RaZn2Cl6 (space group P-31m)
functional: ML-r²SCAN
low-frequency dielectric constant: 9